Learned estimates of DFT results for real and hypothetical materials (not first-principles results):

Task: estimate the ML-r2SCAN+rVV10 result for NH4SiH2NS2 (Pca21).
Answer: formation energy -0.56 eV per atom

Task: estimate the ML-r²SCAN result for a (10-14)-oriented rhombohedral Li4MgSi2 surface (#166).
Answer: surface energy 0.64 J/m²

Task: estimate the ML-r²SCAN result for monoclinic La2Pt6Ge (#12).
Answer: plasma frequency 3.50 eV

Task: estimate the ML-r2SCAN+rVV10 with HSE06 band edges result for a silicon-for-gallium substitution in tetragonal Ga4GeSb2Te (#121) (remark: further charges may be stable).
Answer: transition level above valence band (0/-1) 1.03 eV